Properties predicted by machine learning for materials that may not exist.

1. cubic CrRh3 (Pm-3m, #221): ML-PBEsol resistivity ρ at 300 K 9.5 μΩ-cm
2. trigonal TiSc3N4 (P-3m1, #164): ML-PBEsol resistivity ρ at 300 K 27.0 μΩ-cm
3. tetragonal Nb2Ga2Fe3B4 (I-4m2, #119): ML-r2SCAN resistivity ρ at 300 K 47 μΩ-cm
4. Ta2Se (Pnnm): ML-PBEsol + spin-orbit coupling resistivity ρ at 300 K 136 μΩ-cm